Rough figures, taken from calculations and perturbed at random

Compound	Space group	System	Functional	Remark	Result
2H-AlN	-	nearest-neighbor Hᵢ–V_Al pair	approximate HSE06	v_Al can rearrange into a lower defect	binding energy (positive if they attract) (v_Al(0) + H_i(+1) → v_Al–H_i(+1)) 2.01 eV
beta-Si₃N₄	P6₃/m, no. 176	nearest-neighbor C_N–B_Si pair	approximate HSE06	-	transition level above valence band (+1/0) 1.43 eV
4H-SiC	P63mc	B on C's site next to Cl on C's site	approximate HSE06	-	transition level above valence band (+1/0) 2.25 eV
wurtzite BeO	P6₃mc, no. 186	nearest-neighbor Li_Be–B_Be pair	approximate HSE06	-	binding energy (positive if they attract) (B_Be(+1) + Li_Be(-1) → B_Be–Li_Be(0)) 1.19 eV
cubic Y₂O₃	-	nearest-neighbor N_O–N_O pair	approximate HSE06	-	binding energy (positive if they attract) (N_O(0) + N_O(+2) → N_O–N_O(+2)) 3.82 eV
baddeleyite-type HfO₂	-	nearest-neighbor Y_Hf–Sn_Hf pair	approximate HSE06	-	binding energy (positive if they attract) (Sn_Hf(0) + Y_Hf(0) → Sn_Hf–Y_Hf(0)) 0.08 eV
diamond cubic Si	Fd3̄m, no. 227	nearest-neighbor Zn_Si–C_Si pair	approximate HSE06	-	binding energy (positive if they attract) (Fermi level at the valence band's top) 0.47 eV
CuAu-I ordered GaInAs₂	-	nearest-neighbor Hᵢ–C_As pair, alloy in an ordered configuration	approximate HSE06	-	binding energy (positive if they attract) (Fermi level at the conduction band's bottom) 1.15 eV
wurtzite GaN	P6₃mc, no. 186	nearest-neighbor Mn_Ga–C_Ga pair	approximate HSE06	-	binding energy (positive if they attract) (between neutral defects) 2.51 eV
monoclinic Ga₂O₃	-	nearest-neighbor Zn_Ga–N_O pair	approximate HSE06	-	transition level above valence band (+3/+2) 1.3 eV
periclase (MgO)	-	nearest-neighbor V_O–V_Mg pair	approximate HSE06	-	binding energy (positive if they attract) (v_Mg(-2) + v_O(0) → v_Mg–v_O(-2)) -0.15 eV
tetragonal ZrO₂	-	Si interstitial migration, charge state +4	approximate r²SCAN	The lowest form's or the saddle's largest moves, in the smaller cell and then in HSE06, add up to over 0.8 Å, so HSE06's value is less sure	migration barrier (in all three dimensions) 2.68 eV
hexagonal GeO₂	-	nearest-neighbor N_O–Hf_Ge pair	approximate HSE06	-	transition level below conduction band (+1/0) 3.32 eV
rhombohedral AlLaO₃	-	nearest-neighbor N_O–F_O pair	approximate HSE06	the host may rearrange around F_O–N_O(+2)	transition level above valence band (+2/+1) 1.23 eV
B3 AlAs	-	nearest-neighbor Si_Al–Si_Al pair	approximate HSE06	-	transition level above valence band (+2/0) 1.73 eV
wurtzite ZnO	P6₃mc, no. 186	nearest-neighbor In_Zn–Al_Zn pair	approximate HSE06	-	binding energy (positive if they attract) (Al_Zn(+1) + In_Zn(+1) → Al_Zn–In_Zn(+2)) -0.17 eV